Machine-learning estimates (not calculations).

With ML-DFT-HSE06, we obtain for amorphous Ga22Ge14S64 (remark: a learned potential made the glass) a predicted gap without tail states of 2.9 eV.
With an ML model of the study of adsorption in HSE06 (starting from r2SCAN+rVV10's structures), we obtain for the (0001) facet of PtMg (space group P6/mmm) an adsorption energy of CO by HSE06 of -1.4 eV.
With ML-DFT-r2SCAN, we obtain for the (110) facet of V3Zn2C (space group P4132) a work function of 4.3 eV.
With ML-r2SCAN+rVV10, we obtain for Ga5As5H5IBr4 (space group P1) a hole mass of 0.8 m_e.
Calculations on CaNa2ZnF8 (space group P-1) with ML-r2SCAN and HSE06 yield an electronic permittivity of 2.4.
With ML-r2SCAN+rVV10 with HSE06 band edges, we obtain for Sb(0001) bonded to MgTiO3(0001) an electron barrier of 3.0 eV.
With ML-DFT-r2SCAN, we obtain for the (10-12) facet of Y3Cu11Si4 (space group P63/mmc) a work function of 3.8 eV.
With ML-r2SCAN with HSE06 band edges, we obtain for Al on Ti's site in La2ZnTiO6 (space group P21/c) (in the growth that favours it most) (remark: further charges may be stable) a formation energy with Fermi level in mid gap of -0.4 eV.